## Au2InBi (Pmmn), (031) face
ML-RPBE results
adsorption energy of atomic oxygen at the GGA-RPBE level: 1.3 eV

## MgRu2Ge (Cmcm), (110) face
ML-RPBE results
CO adsorption energy (RPBE): -1.9 eV

## ScZr4NbN6 (C2/m), (13-1) surface
an ML model of the study of adsorption in HSE06+D4 (starting from r²SCAN's structures) results
adsorption energy of hydrogen from HSE06 with the D4 dispersion correction: -0.4 eV

## Nd4Ir6O19 (I23), (110) face
ML-RPBE results
adsorption energy of atomic nitrogen at the GGA-RPBE level: 0.5 eV